# A fitted model's guesses for real and hypothetical materials (not simulated directly)

With ML-r²SCAN, we obtain for the (1 9 1) surface plane of Hf5YGe3 in Cccm a surface formation energy of 1.78 J/m².